Surrogate-model predictions

4H-SiC, Ru occupying one C site next to a single B atom replacing Si
functional: ML-estimated HSE06
remark: shallow levels aren't counted
+3/+2 thermodynamic level below the CBM: 2.02 eV